Properties predicted by machine learning for real and hypothetical materials

| Compound | Symmetry | Theory | Remark | Predicted band-gap deformation potential dE_g/d ln V [eV] |
|---|---|---|---|---|
| Ba2OS | R-3m, No. 166 | ML-r2SCAN+rVV10 | - | 2.01 |
| B2ZnMnO6 | R3 | ML-r2SCAN+U | - | -4.87 |
| FeSn3Te | Pm-3m, No. 221 | ML-r2SCAN+rVV10 | - | 0.93 |
| SmHO | P4/nmm, No. 129 | ML-r2SCAN | 4f levels left out | 0.93 |
| MgCd2S3 | Cc, No. 9 | ML-r2SCAN+rVV10 | - | -2.99 |
| Rb3PdH5 | P4/mbm, No. 127 | ML-r2SCAN | - | 1.54 |
| CdAl2GeAs4 | I-42m | ML-r2SCAN+rVV10 | - | -5.30 |
| CH3O3PPb | P21 | ML-r2SCAN+rVV10 | - | 0.67 |
| C26H10F2N4Se2 | P-1 | ML-r2SCAN+rVV10 | - | 0.71 |
| BaCaCuO3 | C2/m, No. 12 | ML-r2SCAN | - | 0.00 |
| Sm6Si6W3O26 | P-1, No. 2 | ML-r2SCAN | 4f levels left out | 0.22 |
| AgTa(NbO4)2 | C2/m, No. 12 | ML-r2SCAN | - | 2.24 |